ML-r²SCAN predicts that Na2LiAlH6 (Fm-3m) has a shear modulus μ of 31.8 GPa.